Estimated by a model fitted to DFT

We ran ML-predicted r²SCAN+rVV10 on the MgH2(101)/Ge2ON2(010) interface and found that its interfacial work of separation is 1.95 J/m^2.

We ran ML-predicted r²SCAN+rVV10 on the YbHg(110)/CuInTe2(110) interface (remark: this method failed a lab check: work of separation) and found that its interfacial work of separation is 1.47 J/m^2.

We ran ML-predicted r²SCAN+rVV10 on the LaPd3(110)/TaS2(0001) interface and found that its interfacial work of separation is 2.01 J/m^2.

We ran ML-predicted r²SCAN+rVV10 on the YP(100)/LaBr3(10-10) interface (remark: this method failed a lab check: work of separation) and found that its interfacial work of separation is 0.36 J/m^2.

We ran ML-predicted r²SCAN+rVV10 on the TbHg(111)/Ru7B3(10-10) interface and found that its interfacial work of separation is 4.06 J/m^2.

We ran ML-predicted r²SCAN+rVV10 on P6/mmm VB2(10-11) on Cmcm VB(001) and found that its interfacial work of separation is 7.03 J/m^2.

When the TiRu(100)/cubic CdS(100) interface is calculated with ML-predicted r²SCAN+rVV10 (remark: this method failed a lab check: work of separation), the interfacial work of separation is 2.73 J/m^2.

When the Co2FeAl(110)/CuAu(110) interface is calculated with ML-predicted r²SCAN+rVV10, the interfacial work of separation is 3.36 J/m^2.

When the 4H SiC(0001)B/Na3Sb(0001) interface is calculated with ML-predicted r²SCAN+rVV10, the interfacial work of separation is 1.39 J/m^2.

We ran ML-predicted r²SCAN+rVV10 on an In(101) coating on W2C(111) (remark: this method has passed no lab check, and failed one on pairs that react) and found that its interfacial work of separation is 2.35 J/m^2.

We ran ML-predicted r²SCAN+rVV10 on the bcc W(100)/CaSO4(001) interface (remark: this method failed a lab check: work of separation) and found that its interfacial work of separation is 0.81 J/m^2.

We ran ML-predicted r²SCAN+rVV10 on the HoHg(110)/Zr5Te6(11-20) interface and found that its interfacial work of separation is 1.73 J/m^2.

When P63/mmc Mg(0001) on P-3m1 Sc2C(10-10) is calculated with ML-predicted r²SCAN+rVV10, the interfacial work of separation is 1.53 J/m^2.

We ran ML-predicted r²SCAN+rVV10 on a Fe(110) coating on Al-ended Ta2AlC(0001) (remark: this method has passed no lab check, and failed one on pairs that react) and found that its interfacial work of separation is 3.74 J/m^2.

We ran ML-predicted r²SCAN+rVV10 on the YB12(111)/rhombohedral LaAlO3(0001) interface (remark: this method failed a lab check: work of separation) and found that its interfacial work of separation is 1.28 J/m^2.

We ran ML-predicted r²SCAN+rVV10 on the ZrS3(001)/AlInP2(100) [zincblende (110)] interface and found that its interfacial work of separation is 0.26 J/m^2.